Rough figures, taken from calculations and perturbed at random.

Method: approximate r2SCAN+rVV10 with HSE06 band edges; property: electron barrier from the lower sheet into the upper; structure: the 2D heterostructure AlOCl/In2Se3-tet; value: about 2.97 eV.
With approximate r2SCAN+rVV10 with HSE06 band edges, the electron barrier from the lower sheet into the upper for the 2D heterostructure BN/WSTe is about 1.63 eV.
Next is TeO2 on ZrNI, where approximate r2SCAN+rVV10 with HSE06 band edges puts the electron barrier from the lower sheet into the upper at 1.40 eV.
With exchange and correlation described by approximate r2SCAN+rVV10 with HSE06 band edges, the electron barrier from the lower sheet into the upper for the 2D heterostructure WSeTe/Mo0.5W0.5Se2 is about 0.01 eV.
Q: What is the approximate r2SCAN+rVV10 with HSE06 band edges electron barrier from the lower sheet into the upper for BiOCl on Mo0.25W0.75S2? A: about -0.38 eV.
Approximate r2SCAN+rVV10 with HSE06 band edges puts the electron barrier from the lower sheet into the upper for Bi2Te3 on BiTeCl at about 0.65 eV.
[approximate r2SCAN+rVV10 with HSE06 band edges] The electron barrier from the lower sheet into the upper for the 2D heterostructure HfS3/GaS is -0.7 eV.
Checked the approximate r2SCAN+rVV10 with HSE06 band edges electron barrier from the lower sheet into the upper for the 2D heterostructure PbFI/In2Se3-oct and got 1.49 eV.
Checked the approximate r2SCAN+rVV10 with HSE06 band edges electron barrier from the lower sheet into the upper for the 2D heterostructure LaOBr/ZrSe3 and got 1.95 eV.
With the approximate r2SCAN+rVV10 with HSE06 band edges functional, the electron barrier from the lower sheet into the upper for TiNBr on Bi2Te2S (remark: unreliable, as it has next to no gap) works out to -1.05 eV.
The approximate r2SCAN+rVV10 with HSE06 band edges electron barrier from the lower sheet into the upper for the 2D heterostructure SnO/HfS2 is 2.1 eV.
For the 2D heterostructure BiOCl/LaOBr, the approximate r2SCAN+rVV10 with HSE06 band edges electron barrier from the lower sheet into the upper is about -2.22 eV.
